Machine-learning estimates, not calculations

monoclinic HfO2, Co in interstitial configuration in charge state +1 / ML-estimated r2SCAN / kinetic barrier to long-range diffusion 2.99 eV
wurtzite ZnO, complex of one H atom in an interstitial position and an extra Li atom between lattice sites at nearest-neighbour separation / ML-predicted HSE06 / energy gain upon H_i(+1) + Li_i(+1) + 2 e⁻ → H_i–Li_i(0) -0.32 eV
α-Al2O3, Be-on-Al substitution with C occupying one O site as its nearest neighbour / ML-estimated HSE06 (remark: shallow levels aren't counted) / energy of the -2/-3 transition above the valence band top 5.41 eV
SiC (P63mc), 0 state of interstitial Mg atoms, 4H / ML-predicted r2SCAN / rate-limiting migration barrier 2.11 eV
silicon, interstitial O atom adjacent to Pd at a site normally held by Si / ML-predicted HSE06 / binding energy with pair and constituents neutral 0.57 eV
hafnon, HfSiO4, Zr_Hf-Mn_i pair / ML-predicted HSE06 (remark: shallow levels aren't counted) / location of ε(+3/+2) above the valence band edge 1.74 eV
LiTaO3 (R3c), I interstitial in charge state -1, rhombohedral / surrogate HSE06 / activation energy for migration 1.07 eV
zinc-blende InP, complex of a Fe_In substitution and hafnium substituting for indium / ML-estimated HSE06 (remark: shallow levels aren't counted) / transition level above valence band (+1/0) 0.41 eV
beta-Ga2O3 (C2/m), Mo substituting for Ga beside a Mn_Ga substitution / ML-estimated HSE06 (remark: shallow levels aren't counted) / transition level above valence band (+3/+2) 1.28 eV
Ge-I, carbon atom at an interstitial site beside tin replacing a germanium atom / ML-predicted HSE06 / complex binding energy for total charge 0 0.22 eV
diamond, Ge on C's site next to interstitial Mn / ML-predicted HSE06 / binding energy associated with Ge_C(0) + Mn_i(+1) → Ge_C–Mn_i(+1) 0.44 eV
rutile SnO2, complex of the La_Sn substitutional defect and the Nb_Sn substitutional defect at nearest-neighbour separation / ML-predicted HSE06 / binding energy for E_F pinned at the valence band's top 0.15 eV
bixbyite In2O3, single N atom replacing O immediately neighbouring Sr occupying one In site / ML-HSE06 / fixed-charge binding energy (q = +3) 1.84 eV
HfZrO4 (Pc), 1NN complex of the Ca-on-Hf substitution with C occupying one O site, an ordered alloy / surrogate HSE06 / binding energy of the -4 complex -1.23 eV
α-quartz SiO2, Ba_Si substitutional defect with the Al-on-Si substitution as its nearest neighbour / estimated HSE06 / binding energy at E_F = the conduction band's bottom -1.68 eV
zinc-blende GaP (F-43m), complex of a Cu_i interstitial and a Ni atom at an interstitial site / surrogate HSE06 (remark: shallow levels aren't counted) / depth of the +2/+1 level below the CBM 2.12 eV
zinc-blende ZnSe (F-43m), nearest-neighbor pair of Ta replacing a Zn atom and Mg substituting for Zn / estimated HSE06 (remark: shallow levels aren't counted) / location of ε(+1/0) above the valence band edge 2.25 eV
ZrO2 (P42/nmc), migration of interstitial Cl, tetragonal, charge +3 / ML-HSE06 / migration enthalpy 1.66 eV
hexagonal La2O3 (P-3m1), N_O-Mn_i complex / surrogate HSE06 (remark: shallow levels aren't counted) / +5/+4 level relative to the VBM 1.25 eV
ZnTe (F-43m), molybdenum hopping via vacancies, zinc-blende, on Zn's site, paired with a vacancy of Zn, charge 0 / ML-predicted r2SCAN / migration energy 1.59 eV
wurtzite AlN, Ti atom at an interstitial site carrying total charge 0 / ML-r2SCAN / energy barrier for diffusion (excluding formation) 1.58 eV
wurtzite GaN, substitutional Te on the N sublattice beside O at a N site / estimated HSE06 / binding energy (positive if they attract) (O_N(+1) + Te_N(+1) + 2 e⁻ → O_N–Te_N(0)) -0.11 eV
rutile TiO2, Ag on Ti's site next to W on Ti's site / estimated HSE06 (remark: shallow levels aren't counted) / energy of the +2/+1 transition below the conduction band bottom 2.92 eV
zinc-blende CdTe (F-43m), Al_Cd substitution next to an extra, interstitial chlorine atom / ML-HSE06 / neutral-state association energy 1.56 eV